Estimates for ideal, clean interfaces

compound  theory  work per unit area to separate the interface into two free surfaces [J/m2]
P63/mmc Be(10-10) on P-6m2 WC(10-10)  surrogate r²SCAN+rVV10  3.77
I4/mcm Ta2Ni(211) on Pm-3m LaMg(100)  surrogate r²SCAN+rVV10  2.7